Machine-learning estimates.

ML-DFT-r2SCAN gives triclinic InGa7Si8O28 (space group #1) a static εr of 7.6. ML-r²SCAN and r²SCAN+rVV10 predicts that monoclinic KTlGe2Te3 (space group #12) has a static εr of 27.1. ML-r²SCAN and r²SCAN+rVV10 gives monoclinic C4H7AgO6 (space group #9) a static εr of 5.26. ML-DFT-r2SCAN gives triclinic NaBa3Be3(BO3)3F4 (space group #2) a static εr of 8.8. ML-DFT-r2SCAN predicts that YbVO4 (space group I41/amd) has a static εr of 13.2. ML-r²SCAN and r²SCAN+rVV10 gives monoclinic Na2MoO2S2 (space group #14) a static εr of 6.9. ML-DFT-r2SCAN predicts that LiEuO3 (space group R-3) has a static εr of 16.7. ML-r²SCAN+U and HSE06 predicts that SrMnO2 (space group R-3m) has a static εr of 24.3. ML-r²SCAN and r²SCAN+rVV10 gives orthorhombic BaGa2Te4 (space group #66) a static εr of 11.0. ML-r²SCAN and r²SCAN+rVV10 gives orthorhombic ScO(NO3) (space group #54) a static εr of 9.2. ML-r²SCAN and r²SCAN+rVV10 predicts that monoclinic Cd2Si2AsP3 (space group #5) has a static εr of 12.1. ML-DFT-r2SCAN predicts that KAg2VS4 (space group Ama2) has a static εr of 9.3.